Surrogate-model predictions

Q: What does ML-estimated HSE06 give for Ag replacing a Mo atom next to Nb substituting for Mo in bulk 2H-MoS2 (remark: shallow levels aren't counted)?
A: The transition level above valence band (-1/-2) is 0.83 eV.

Task: estimate the ML-predicted HSE06 result for the Ga_Zr substitutional defect immediately neighbouring In on the Zr sublattice in baddeleyite (ZrO2).
Answer: binding energy of the neutral pair 1.36 eV

Task: estimate the ML-estimated HSE06 result for the B_Zr-W_Hf complex in Hf0.5Zr0.5O2 in hafnia's polar orthorhombic form, with Hf and Zr in alternate (001) planes.
Answer: binding energy (Fermi level at the conduction band's bottom) -0.58 eV

Task: estimate the ML-HSE06 result for the Ca_Al-Li_i pair in α-Al2O3 (R-3c).
Answer: binding energy of the pair in charge state +2 0.06 eV

Q: What does ML-HSE06 give for a nearest-neighbor pair of platinum at a silicon site and chlorine in place of one silicon atom in diamond cubic Si (Fd-3m)?
A: The binding energy (positive if they attract) (Fermi level at mid-gap) is 1.92 eV.

Q: What does ML-estimated r2SCAN give for interstitial N diffusion in HfO2 (P21/c) (monoclinic, charge -3)?
A: The kinetic barrier to long-range diffusion is 2.32 eV.

Task: estimate the surrogate r2SCAN result for C migration by the interstitial mechanism in SiGe (F-43m) (ordered zinc-blende, charge +2).
Answer: long-range migration barrier 0.79 eV

Q: What does estimated HSE06 give for a nearest-neighbor pair of a vacancy on the Sr site and a Si_Ti substitution in tetragonal SrTiO3?
A: The stabilization energy of the pair in Si_Ti(0) + v_Sr(0) + h⁺ → Si_Ti–v_Sr(+1) is 0.41 eV.